Machine-learning estimates, not calculations

Within ML-HSE06, interstitial C next to interstitial vanadium (V, which isn't a vacancy) in monoclinic HfO2 (P21/c) (remark: shallow levels aren't counted) is found to have an acceptor ionization energy (1-/0) of 3.69 eV.